Learned estimates of DFT results for real and hypothetical materials.

[ML-r2SCAN meta-GGA] Na₂₃Nb₈O₃₂ in P1: predicted E_gap = 0.8 eV
[ML-HSE06+SOC] MgS0.4375Te0.5625/Al0.375Ga0.625Sb on GaAs(001) (remark: this method failed a lab check): conduction band offset (Al₀.₃₇₅Ga₀.₆₂₅Sb relative to MgS₀.₄₃₇₅Te₀.₅₆₂₅) = -0.1 eV
[ML-r2SCAN meta-GGA] Cd2AuSbS4 in P2: formation enthalpy = -0.5 eV atom⁻¹
[ML-r2SCAN meta-GGA] CrPtGa in Cmcm, (010) surface: work function φ = 4.6 eV
[ML-r2SCAN+U] Hf3MnO6 in Cmce: average linear thermal expansion coefficient at 300 K = 7 10⁻⁶/K
[ML-r2SCAN meta-GGA] amorphous Zr56Hf38B6 oxynitride with 28% N (remark: a learned potential made the glass): static dielectric constant = 25
[ML-r2SCAN+U] CoGe₂V₃(PO₄)₆ in P1: electron effective mass = 30 m₀
[ML-r2SCAN+rVV10 with HSE06 band edges] Li(110)/ilmenite-structured ZnTiO₃(0001) stack: φ_Bn = 0.7 eV
[ML-r2SCAN meta-GGA] Ca2Th2Sn2C in C2/m: free-carrier plasma frequency = 1.1 eV
[ML-r2SCAN meta-GGA] AlAs(110) with a CuAl₂ overlayer: interface energy E_int = 1.1 J m-2
[ML-r2SCAN meta-GGA] SrCa7Pd2Pt6 in R-3m: predicted E_gap = 0.0 eV
[ML-r2SCAN+U and HSE06] Rb3Co(CO3)Br4 in Pnma: static ε_r = 5.6
[ML-r2SCAN meta-GGA] Sc3CuAs in Cmcm: modulus of rigidity (G) = 46 GPa
[ML-r2SCAN meta-GGA] (101) Ba₃PN surface in Pnma, from the bulk band edges: IP = 2.1 eV
[ML-r2SCAN with HSE06's shift] amorphous Pb14S76Te10 (remark: a learned potential made the glass; this method failed a lab check): predicted optical band gap (Tauc) = 1.3 eV
[ML-HSE06 hybrid DFT] amorphous Si-Y-O (cation ratio Si:Y = 79:21) (remark: a learned potential made the glass): predicted E_gap (incl. tail states) = 5.9 eV
[ML-r2SCAN+rVV10] InBiTe₂Se in P1̄: B_0 = 23 GPa
[ML-r2SCAN meta-GGA] CrCuMoO7 in C2: B_0 = 42 GPa
[ML-r2SCAN+rVV10] N15H16O2 in P21: hole effective mass = 19 m₀
[ML-r2SCAN meta-GGA] largely disordered Sc3Ir on amorphous Al2O3 with 7 O/nm² between them (remark: a learned potential made the glass): unrelaxed work of separation = 3.1 J m-2
[ML-r2SCAN meta-GGA] LaGa₂Pd₃Au₃ in C2/m: formation enthalpy = -0.6 eV atom⁻¹
[ML-r2SCAN meta-GGA] a-HfO₂ covered by Fe (remark: a learned potential made the glass; this method failed a lab check): WF_eff = 4.2 eV
[ML-r2SCAN meta-GGA] Mg₅Co₂IrIn₂ in P4/mbm: formation enthalpy = -0.1 eV atom⁻¹
[ML-r2SCAN meta-GGA] Ca₃Ta₃AlO₁₂ in P3̄c1: isotopically pure average lattice thermal conductivity at 300 K (r2SCAN, BTE) = 4 W/(m·K)
[ML-r2SCAN meta-GGA] CeTl₃AgF₈ in P1̄: hole effective mass = 6 m₀
[ML-r2SCAN meta-GGA] CaAuF5 in C2/c: electron effective mass = 5 m₀
[ML-r2SCAN with HSE06 band edges] VGe2 on 4H-SiC(000-1) (remark: this method failed a lab check): φ_Bn = 1.8 eV
[ML-RPBE] (111) NiTe₆I₂ surface in P1̄: DFT-RPBE CO adsorption energy = -0.1 eV
[ML-r2SCAN+U] LaCrRuO₆ in P1̄: hole effective mass = 5 m₀
[ML-r2SCAN meta-GGA] Sr₂Cu(GaO₃)₂ in P2₁/c, at 300 K: isotopically pure lattice thermal conductivity = 2.6 W/(m·K)
[ML-r2SCAN+rVV10 with HSE06 band edges] Al(111)/rock salt-structured LiCl(110) stack: φ_Bn = 3.6 eV
[ML-r2SCAN meta-GGA] (101) TaW₂Si surface in I4₁/amd: surface energy = 2.8 J m-2